Machine-learning estimates, not calculations

crystal & theory & work of separation [J/m^2] \\
\hline
Fm-3m Al (100)/P6$_3$/mmc Sr (10-10) stack & surrogate r2SCAN+rVV10 & 1.5 \\
F-43m ScAuSn (110)/P-4m2 AlInP$_2$ (100) [zincblende (110)] stack & surrogate r2SCAN+rVV10 & 1.52 \\